Formula & Theory & Remark & Reversible work per unit area to separate the interface into two free surfaces [J m⁻²] \\
\hline
La(001) on ZrO2(100) (polar orthorhombic hafnia structure) & ML-r2SCAN+rVV10 & this method failed a lab check & 1.93 \\